Estimated by a model fitted to DFT

LiTaO3 (R3c), interstitial Ru diffusion, rhombohedral, charge 0 | ML-HSE06 | hopping barrier for long-range diffusion: 1.51 eV
C (Fd-3m), Nb on C moving with a neighbouring V_C in charge state 0, diamond-cubic | ML-r2SCAN | diffusion barrier: 8.99 eV
SiC (P63mc), Si-site Sr with an adjacent Si vacancy [-2], 4H | ML-r2SCAN | migration barrier: 4.05 eV
ZrO2 (P42/nmc), Zn migration by the vacancy mechanism, tetragonal, on Zr's site, paired with a vacancy of Zr, charge -6 | ML-estimated r2SCAN | migration barrier: 2.45 eV
Ge, Cr interstitial, q = +3, diamond-cubic | ML-predicted r2SCAN | migration barrier: 0.89 eV
In2O3, mobile interstitial Cr [+2], bixbyite | ML-HSE06 | kinetic barrier to long-range diffusion: 1.08 eV
Ga2O3 (C2/m), Cr(i) in charge state +2, β-phase | ML-HSE06 | rate-limiting migration barrier: 0.72 eV
α-Al2O3, interstitial C in charge state +2 | ML-predicted r2SCAN | hopping barrier for long-range diffusion: 3.14 eV